A fitted model's guesses for materials that may not exist (not calculations)

Q: What does ML-r²SCAN and HSE06 give for Ca4GdO(CoO3)3 (Cm)?
A: The static relative permittivity is 20.

Q: What does ML-r2SCAN meta-GGA give for Sr3MgAs6O18I2 (R3)?
A: The static relative permittivity is 11.

Q: What does ML-r²SCAN+U, with HSE06's ε∞ give for MnAc2O4 (Fd-3m)?
A: The static relative permittivity is 17.

Task: estimate the ML-r2SCAN meta-GGA result for SbScSe (P2_13).
Answer: static relative permittivity 28

Task: estimate the ML-r²SCAN and r²SCAN+rVV10 result for Y2CdSe4 (Fd-3m).
Answer: static relative permittivity 14

Task: estimate the ML-r2SCAN meta-GGA result for Sr3Mo2N6 (Imm2).
Answer: static relative permittivity 17

Q: What does ML-r2SCAN meta-GGA give for BaNd2PdO5 (P4/mbm)?
A: The static relative permittivity is 24.

Q: What does ML-r²SCAN and r²SCAN+rVV10 give for RbTbZnSe3 (Cmcm)?
A: The static relative permittivity is 11.

Q: What does ML-r2SCAN meta-GGA give for CaAlTiN3 (C2/c)?
A: The static relative permittivity is 22.

Q: What does ML-r2SCAN meta-GGA give for Gd3Lu13O24 (C2)?
A: The static relative permittivity is 13.

Q: What does ML-r2SCAN meta-GGA give for K2ThWN4 (Pc)?
A: The static relative permittivity is 13.

Q: What does ML-r2SCAN meta-GGA give for YTa2O5N (P21)?
A: The static relative permittivity is 33.